| Crystal | Method | Schottky barrier to the conduction band [eV] |
|---|---|---|
| thortveitite-type Sc$_{2}$Si$_{2}$O$_{7}$(111) covered by Sn(100) | ML-r2SCAN+rVV10 with HSE06 band edges | 2.20 |
| Ir(001) on YVO4(110) (zircon structure) | ML-r2SCAN+rVV10 with HSE06 band edges | 0.75 |
| Co(0001) on Bi2O3(010) (bismite structure) | ML-r2SCAN+rVV10 with HSE06 band edges | 1.15 |
| orthorhombic perovskite-type LaScO$_{3}$(010) covered by CuZn(110) | ML-r2SCAN+rVV10 with HSE06 band edges | 3.01 |